Mn$_{3}$Sb$_{6}$S$_{11}$ (space group P$\bar{3}$m1) by ML-r2SCAN, quasi-harmonic to first order → average linear CTE at 300 K (r2SCAN) 14.9 10⁻⁶/K
C15H14N4O6 (space group P-1) by ML-r2SCAN, quasi-harmonic to first order → average linear CTE at 300 K (r2SCAN) 21.0 10⁻⁶/K
SrGeH (space group C2/m) by ML-r2SCAN, quasi-harmonic to first order → average linear CTE at 300 K (r2SCAN) 16.4 10⁻⁶/K
Sn$_{3}$PTe$_{3}$ (space group I4/mmm) by ML-r2SCAN, quasi-harmonic to first order → average linear CTE at 300 K (r2SCAN) 18.3 10⁻⁶/K
Zn$_{3}$MgS$_{4}$ (space group I$\bar{4}$2m) by ML-r2SCAN+rVV10, quasi-harmonic to first order → average linear CTE at 300 K (r2SCAN) 6.3 10⁻⁶/K
Sr$_{6}$N$_{3}$I$_{2}$Br (space group P$\bar{3}$m1) by ML-r2SCAN, quasi-harmonic to first order → average linear CTE at 300 K (r2SCAN) 16.2 10⁻⁶/K
SrPt$_{3}$Sb$_{2}$ (space group C2/m) by ML-r2SCAN meta-GGA → average linear thermal expansion coefficient at 300 K 12.7 10⁻⁶/K
Cu$_{6}$NiPt (space group Pmn2$_{1}$) by ML-r2SCAN, quasi-harmonic to first order → average linear CTE at 300 K (r2SCAN) 13.4 10⁻⁶/K
K$_{3}$AsO$_{3}$ (space group P2$_{1}$3) by ML-r2SCAN meta-GGA → average linear thermal expansion coefficient at 300 K 27.2 10⁻⁶/K
In$_{7}$BSbN$_{17}$ (space group Cm) by ML-r2SCAN meta-GGA → average linear thermal expansion coefficient at 300 K 7.2 10⁻⁶/K
W$_{4}$N (space group I4/m) by ML-r2SCAN, quasi-harmonic to first order → average linear CTE at 300 K (r2SCAN) 5.2 10⁻⁶/K
Zr$_{3}$N$_{4}$ (space group I4/mmm) by ML-r2SCAN, quasi-harmonic to first order → average linear CTE at 300 K (r2SCAN) 7.3 10⁻⁶/K